# Machine-learning estimates for real and hypothetical materials (not first-principles results)

Calculations on BH27C24N6O11 in P-1 with ML-r²SCAN+rVV10 yield a hole mass of 13.2 m_e.
With ML-DFT-r2SCAN, we obtain for Ca2Sr7 in P-31m a bulk modulus of 12.5 GPa.
Calculations on Sc4RhPd2Ga in R-3m with ML-DFT-r2SCAN yield a bulk modulus of 118 GPa.
Calculations on the (110) surface of LaSb2 in P4/nmm with ML-r²SCAN+rVV10 yield a surface energy of 0.78 J/m2.
Calculations on P6_3/mmc NiSb (10-11)/P6_3/mmc MoTe2 (0001) with ML-r²SCAN+rVV10 (remark: this method failed a lab check) yield a work of separation of 0.88 J/m².
Calculations on Ba2ZnAsP in Cmc2_1 with ML-r²SCAN and r²SCAN+rVV10 yield an electronic permittivity of 9.3.
With ML-DFT-HSE06, we obtain for the (110) surface of RbNbTeO6 in Imma (from the bulk band edges) an ionization energy of 7.20 eV.
Calculations on the I4/mmm NbGa3 (101)/P4/nmm ThOS (001) interface with ML-r²SCAN+rVV10 with HSE06 band edges (remark: this method failed a lab check) yield an electron barrier of -0.22 eV.
Calculations on CuMgAlTe3 in C222_1 with ML-r²SCAN and r²SCAN+rVV10 yield an electronic permittivity of 7.17.
With ML-DFT-r2SCAN, we obtain for the neutral point defect V_Rb in Rb7O2Cl3 in I4/mmm (Rb-rich limit) a formation energy of 1.62 eV.
Calculations on NaTa6AlSe12 in P4/mmm with ML-DFT-r2SCAN yield a predicted band gap of 0.00 eV.
With ML-r²SCAN with hybrid band edges, we obtain for a-PrO1.09N0.27 deposited on GaN (remark: a learned potential made the glass; this method failed a lab check; 4f levels left out) an electron barrier of 0.71 eV.
Calculations on Fr2CdHg2Te2S2 in Pmn2_1 with ML-rev-vdW-DF2 yield a formation energy of -0.59 eV/atom.
Calculations on a (001) slab of KAgBi2O4 in C2/m (from the bulk band edges) with ML-DFT-r2SCAN yield an ionization energy of 3.74 eV.
Calculations on CuP4 in C222_1 with ML-DFT-r2SCAN yield a bulk modulus of 82 GPa.
With ML-DFT-r2SCAN, we obtain for the (310) surface of Sr2NdTi2F15 in C2/m (remark: 4f levels left out) an ionization energy of 9.11 eV.
Calculations on a single Pt ↔ Ce site swap in Ce4PtO9 in Fmmm (charge: 0) with ML-DFT-r2SCAN yield an energy to exchange two nearby atoms of 3.04 eV.
Calculations on ScNbRh3Te in R3m with ML-DFT-r2SCAN yield a bulk modulus of 160 GPa.
With ML-r²SCAN+rVV10, we obtain for Pm-3m SrMg (100)/Fm-3m LaN (100) (remark: this method failed a lab check) a work of separation of 1.22 J/m².
With ML-DFT-HSE06, we obtain for ZnAu2F8 in Ibam a predicted band gap of 3.92 eV.
With ML-DFT-r2SCAN, we obtain for Y12Mg6Zn3In6Sn in P2_1 a plasma frequency of 1.72 eV.
Calculations on the a-ZrO2/largely disordered Cd3Al interface with ML-DFT-r2SCAN (remark: a learned potential made the glass; this method failed a lab check) yield an effective work function of 3.70 eV.
With ML-r²SCAN+rVV10 with HSE06 band edges, we obtain for CoSi2 (110)/single-layer MoTe2 (remark: this method failed a lab check) an electron barrier of 0.57 eV.
With ML-DFT-r2SCAN, we obtain for a (103) slab of Y2Ge2O7 in P2_1/m (from the bulk band edges) an ionization energy of 7.48 eV.